Estimated by a model fitted to DFT

Formula	Method	Remark	W_sep [J/m2]
Cr3C2(001)/Li3P(10-10)	ML-r2SCAN+rVV10	this method failed a lab check: work of separation	1.5
Tc(10-11)/HfIr3(111)	ML-r2SCAN+rVV10	-	5.7
LiTl(111)/Ti(10-10)	ML-r2SCAN+rVV10	-	2.3
Fe(100)/W5Si3(110)	ML-r2SCAN+rVV10	-	4.5
Fe(110) bonded to MoN(0001)	ML-r2SCAN+rVV10	this method has passed no lab check, and failed one on pairs that react	4
P4/mmm TiAlN2(001) [rock salt (100)] on F-43m GaP(110)	ML-r2SCAN+rVV10	this method failed a lab check: work of separation	1.3
YRh2(100)/LaS(100)	ML-r2SCAN+rVV10	-	2
Cu(001) bonded to MoSi2(110)	ML-r2SCAN+rVV10	this method has passed no lab check, and failed one on pairs that react	3.3
Cmcm NaAlF4(010) on Pca21 HfO2(110)	ML-r2SCAN+rVV10	-	1.5
Fm-3m Cu(111) on Pmc21 AlGaN2(110) [wurtzite (10-10)]	ML-r2SCAN+rVV10	this method failed a lab check: work of separation	2
Fm-3m SrO(100) on P-3m1 CaMg2As2(0001)	ML-r2SCAN+rVV10	-	1.1
P63/mmc Re(0001) on Fm-3m CsF(100)	ML-r2SCAN+rVV10	this method failed a lab check: work of separation	0.5